Output of a DFT surrogate (not first-principles results).

ML-DFT (r2SCAN) run on amorphous 78.8SiO2–12.1La2O3–9.1Sc2O3 (mol%) (remark: a learned potential made the glass) finished: ΔE_form = -3.20 eV per atom
ML-DFT (r2SCAN) run on amorphous 97SiO2–3SrO (mol%) (remark: a learned potential made the glass) finished: ΔE_form = -2.93 eV per atom
ML-r2SCAN+D3 run on amorphous As13Sb10Ge7S70 (remark: a learned potential made the glass) finished: ΔE_form = -0.11 eV per atom
ML-r2SCAN+D3 run on amorphous Ge31Te34Se35 (remark: a learned potential made the glass) finished: ΔE_form = -0.06 eV per atom
ML-DFT (r2SCAN) run on amorphous Si0.93Y0.07O1.528N0.291 (remark: a learned potential made the glass) finished: ΔE_form = -2.60 eV per atom
ML-r2SCAN+D3 run on amorphous As13Si11Se28Te48 (remark: a learned potential made the glass) finished: ΔE_form = -0.02 eV per atom
ML-DFT (r2SCAN) run on amorphous Si0.68Y0.24Ta0.08O1.594N0.217 (remark: a learned potential made the glass) finished: ΔE_form = -2.86 eV per atom
ML-DFT (r2SCAN) run on amorphous Al0.64Si0.36O1.222N0.305 (remark: a learned potential made the glass) finished: ΔE_form = -2.62 eV per atom
ML-r2SCAN+D3 run on amorphous Ge47Te53 (remark: a learned potential made the glass) finished: ΔE_form = 0.05 eV per atom
ML-DFT (r2SCAN) run on amorphous Si0.85Mg0.15O1.084N0.51 (remark: a learned potential made the glass) finished: ΔE_form = -2.23 eV per atom
ML-DFT (r2SCAN) run on amorphous 80Y2O3–20La2O3 (mol%) (remark: a learned potential made the glass) finished: ΔE_form = -3.43 eV per atom
ML-r2SCAN+D3 run on amorphous Ge46Te54 (remark: a learned potential made the glass) finished: ΔE_form = 0.05 eV per atom